Machine-learning estimates, not calculations

{"formula": "InGaZnO4 (IGZO)", "sg": "P2/m", "case": "niobium–tin defect pair (Nb(Zn)–Sn(Zn)), long-range-ordered alloy", "xc": "estimated HSE", "remark": "shallow levels aren't counted", "transition level above valence band (+2/+1) [eV]": 2.79}
{"formula": "GaN (gallium nitride)", "case": "niobium–selenium defect pair (Nb(Ga)–Se(N))", "xc": "estimated HSE", "binding energy (positive if they attract) (Nb_Ga(+1) + Se_N(+1) → Nb_Ga–Se_N(+2)) [eV]": -0.34}
{"formula": "low quartz (silica)", "case": "cadmium–sulfur defect pair (Cd(Si)–S(O))", "xc": "estimated HSE", "remark": "shallow levels aren't counted", "transition level above valence band (+3/+2) [eV]": 0.63}
{"formula": "cubic BAs", "sg": "F-43m", "case": "Ca on B's site next to interstitial Cl", "xc": "ML-HSE", "remark": "shallow levels aren't counted", "transition level above valence band (0/-1) [eV]": 1.46}
{"formula": "wurtzite AlN", "sg": "P63mc", "case": "Ca on Al's site next to Mn on Al's site", "xc": "ML-estimated HSE", "binding energy (positive if they attract) (Fermi level at the conduction band's bottom) [eV]": -0.51}
{"formula": "HfSiO4", "sg": "I41/amd", "case": "Al on Si's site next to Si on O's site", "xc": "ML-predicted HSE", "binding energy (positive if they attract) (Al_Si(-1) + Si_O(+4) → Al_Si–Si_O(+3)) [eV]": 2.81}
{"formula": "Si (silicon)", "case": "silver–chlorine defect pair (Ag(Si)–Cl(i))", "xc": "estimated HSE", "remark": "shallow levels aren't counted", "transition level above valence band (+1/0) [eV]": 0.38}
{"formula": "CdTe (cadmium telluride)", "case": "diffusion of interstitial sulfur, neutral", "xc": "estimated r²SCAN", "migration barrier [eV]": 0.55}
{"formula": "ZrSiO4 (zirconium silicate)", "sg": "I4_1/amd", "case": "manganese–sulfur defect pair (Mn(Si)–S(O))", "xc": "ML-predicted HSE", "remark": "shallow levels aren't counted", "transition level above valence band (+5/+3) [eV]": 0.58}
{"formula": "3C-silicon carbide", "case": "strontium–fluorine defect pair (Sr(Si)–F(i))", "xc": "ML-HSE", "binding energy (positive if they attract) (Sr_Si(-1) + F_i(-1) → Sr_Si–F_i(-2)) [eV]": 0.8}
{"formula": "beta-gallium oxide", "case": "iron–silicon defect pair (Fe(Ga)–Si(O))", "xc": "ML-predicted HSE", "remark": "shallow levels aren't counted", "transition level above valence band (0/-1) [eV]": 3.37}
{"formula": "rhombohedral LaAlO3", "sg": "R-3c", "case": "Be on La's site next to Nb on La's site", "xc": "surrogate HSE", "remark": "shallow levels aren't counted", "transition level above valence band (+2/+1) [eV]": 0.44}
{"formula": "bixbyite indium oxide", "sg": "Ia-3", "case": "beryllium–tellurium defect pair (Be(In)–Te(O))", "xc": "ML-predicted HSE", "binding energy (positive if they attract) (Be_In(+1) + Te_O(+2) → Be_In–Te_O(+3)) [eV]": 3.44}
{"formula": "rutile germanium dioxide", "case": "diffusion of interstitial sulfur, neutral", "xc": "surrogate r²SCAN", "migration barrier [eV]": 0.82}
{"formula": "AlAs (aluminum arsenide)", "case": "diffusion of interstitial molybdenum, +2 charge state", "xc": "estimated HSE", "migration barrier [eV]": 1.59}
{"formula": "wurtzite BeO", "sg": "P63mc", "case": "I on O's site next to Ti on Be's site", "xc": "ML-predicted HSE", "binding energy (positive if they attract) (I_O(0) + Ti_Be(0) → I_O–Ti_Be(0)) [eV]": 2.04}
{"formula": "InP (indium phosphide)", "case": "barium–phosphorus defect pair (Ba(In)–P(In))", "xc": "estimated HSE", "remark": "shallow levels aren't counted", "transition level above valence band (+1/0) [eV]": 1.29}
{"formula": "2H-MoS2", "sg": "P63/mmc", "case": "Re on Mo's site next to interstitial Be", "xc": "ML-estimated HSE", "binding energy (positive if they attract) (Re_Mo(+1) + Be_i(+2) → Re_Mo–Be_i(+3)) [eV]": -0.98}
{"formula": "θ-alumina", "case": "diffusion of interstitial antimony, +1 charge state", "xc": "ML-estimated r²SCAN", "migration barrier [eV]": 0.52}
{"formula": "MgO (magnesium oxide)", "case": "arsenic–phosphorus defect pair (As(Mg)–P(O))", "xc": "ML-estimated HSE", "remark": "shallow levels aren't counted", "transition level below conduction band (+2/+1) [eV]": 3.68}
{"formula": "baddeleyite-type hafnium oxide", "case": "silver–vacancy defect pair (Ag(Hf)–V(O))", "xc": "estimated HSE", "binding energy (positive if they attract) (Fermi level at mid-gap) [eV]": 2.68}
{"formula": "Al (aluminum)", "case": "migration of the Cu(Al)–V(Al) pair", "xc": "surrogate r²SCAN", "migration barrier [eV]": 0.75}
{"formula": "wurtzite ZnO", "sg": "P63mc", "case": "Li on Zn's site next to interstitial C", "xc": "ML-estimated HSE", "binding energy (positive if they attract) (between neutral defects) [eV]": 2.91}
{"formula": "β-silicon nitride", "case": "potassium–phosphorus defect pair (K(Si)–P(Si))", "xc": "ML-estimated HSE", "binding energy (positive if they attract) (Fermi level at the conduction band's bottom) [eV]": -1.77}